Within ML-r2SCAN+rVV10 shifted to the HSE06 gap, K3Rb3Ag6As4 in #166 is found to have a n (E ∥ c, λ = 589 nm) of 3.47. Within ML-r2SCAN+rVV10 shifted to the HSE06 gap, BaDyAgTeS2 in #63 is found to have a n (E ∥ c, λ = 589 nm) of 2.77. Within ML-r2SCAN shifted to the HSE06 gap, K2LaReN4 in #31 is found to have a n (E ∥ c, λ = 589 nm) of 2.28. Within ML-r2SCAN shifted to the HSE06 gap, AgZrO(TaO4) in #15 is found to have a n (E ∥ c, λ = 589 nm) of 2.10. Sr2AgUS5 in #13 was studied in ML-r2SCAN+rVV10 shifted to the HSE06 gap, where its n (E ∥ c, λ = 589 nm) equals 2.82. Within ML-r2SCAN shifted to the HSE06 gap, Ca2CuO3 in #162 is found to have a n (E ∥ c, λ = 589 nm) of 1.99. Within ML-r2SCAN shifted to the HSE06 gap, Ca4Na5O10 in Cmme is found to have a n (E ∥ c, λ = 589 nm) of 1.69. Within ML-r2SCAN+rVV10 shifted to the HSE06 gap, Rb2CuBi in #63 is found to have a n (E ∥ c, λ = 589 nm) of 4.21.